intermetallic Hf2ZrAg6Pt9 in I4/mmm by ML-DFT-r2SCAN → rigidity modulus 65 GPa
junction between CdS and In0.375Al0.625As0.875Sb0.125, coherently strained to (110)-oriented InP by ML-HSE06 with spin–orbit coupling (remark: this method failed a lab check) → Ev(CdS) - Ev(In0.375Al0.625As0.875Sb0.125) -1.37 eV
Sr2NbVO6 (strontium niobium vanadium oxide) in P3m1 by ML-r²SCAN+U → hole effective mass mh* 4.4 m₀
schaurteite (Ca3Ge(SO4)2(OH)6·3H2O), (10-11) surface plane by ML-DFT-r2SCAN → E_surf 0.58 J/m²
RbNaLiNpO5 in Immm by ML-DFT-r2SCAN → hole effective mass mh* 3.19 m₀
junction between Ga0.5625In0.4375P and InP, coherently strained to (001)-oriented GaAs by ML-HSE06 with spin–orbit coupling (remark: this method failed a lab check) → Ec(InP) - Ec(In0.4375Ga0.5625P) -0.35 eV
Nb, single manganese impurity atom by ML-DFT-r2SCAN → heat of solution with respect to the pure elemental solute 0.19 eV
Cu2ZnO4 (copper zinc oxide) in I41/amd by ML-DFT-r2SCAN → ΔHf -0.86 eV atom⁻¹